Properties predicted by machine learning (not simulated directly).

1. PrNiZn4 (P-6m2): ML-r²SCAN plasma frequency 4.4 eV
2. Sr5FeAu2N (Cmc21): ML-r²SCAN plasma frequency 1.6 eV
3. BaMg5In2 (P2/m): ML-r²SCAN plasma frequency 3.9 eV
4. Ca2Fe5In (I4mm): ML-r²SCAN plasma frequency 2.9 eV
5. YAg3S4 (Pmn21): ML-r²SCAN plasma frequency 2.1 eV
6. Au5GaP (P4/mmm): ML-r2SCAN, from the Fermi surface mean plasma frequency 6.0 eV
7. InHf4N2Te (P-6m2): ML-r²SCAN plasma frequency 3.8 eV
8. Au2NiPt8 (C2/m): ML-r²SCAN plasma frequency 4.0 eV
9. Sc2Co3Al4 (Cmce): ML-r²SCAN plasma frequency 2.5 eV
10. Sc2MnCo3 (R-3m): ML-r²SCAN plasma frequency 3.9 eV
11. BaLuLi2O5 (P4/mmm): ML-r²SCAN plasma frequency 2.2 eV
12. Y2TiN3 (P-3m1): ML-r²SCAN plasma frequency 3.7 eV
13. Nb3Co3Ir2 (Pmmm): ML-r²SCAN plasma frequency 3.5 eV
14. CaTbIn2Sb2 (Pm): ML-r²SCAN plasma frequency 3.4 eV
15. HfMg4Al2FeSn (P4/mmm): ML-r²SCAN plasma frequency 3.7 eV
16. Ta4V5ZnBiC4 (Pmm2): ML-r²SCAN plasma frequency 2.9 eV